Estimated by a model fitted to DFT

We ran surrogate r2SCAN+rVV10 on cubic SiGe(110) covered by trigonal Ag$_2$F(10-10) (remark: this method failed a lab check: work of separation) and found that its work of separation is 2.18 J/m^2.
When cubic CdTe(110) covered by rhombohedral NaTmS$_2$(10-14) is calculated with surrogate r2SCAN+rVV10, the work of separation is 0.35 J/m^2.
We ran surrogate r2SCAN+rVV10 on MAX-phase Ti$_2$GaN(10-11) covered by L12 HfIr$_3$(100) and found that its work of separation is 4.63 J/m^2.
When the Pt$_3$Sn(111)/TaN-ended ε-Fe2N-structured Ta$_2$N(10−11) interface is calculated with surrogate r2SCAN+rVV10 (remark: this method has passed no lab check, and failed one on pairs that react), the work of separation is 3.1 J/m^2.
We ran surrogate r2SCAN+rVV10 on orthorhombic TiSi(110) covered by fcc Pd(111) and found that its work of separation is 4.09 J/m^2.
When fcc Ac(100) covered by fcc Al(111) is calculated with surrogate r2SCAN+rVV10, the work of separation is 1.87 J/m^2.
When trigonal MgI$_2$(0001) covered by rhombohedral KHoS$_2$(0001) is calculated with surrogate r2SCAN+rVV10, the work of separation is 0.17 J/m^2.
We ran surrogate r2SCAN+rVV10 on the AgMg(110)/SrO-ended cubic perovskite-structured SrTiO$_3$(001) interface (remark: this method failed a lab check: a work of adhesion's change between two substrates) and found that its work of separation is 0.79 J/m^2.